Machine-learning estimates, not calculations

- quartz-type GeO2, extra H atom between lattice sites and S on the O sublattice side by side: ML-HSE06 binding energy (positive if they attract) (S_O(0) + H_i(-1) → S_O–H_i(-1)) 0.6 eV